Task: estimate the ML-DD-RSH-CAM result for the point defect V_P in ordered AlAs₀.₅P₀.₅ (P4̄m2, no. 115) (remark: further charges may be stable).
Answer: (0/1−) CTL above the VBM 1.72 eV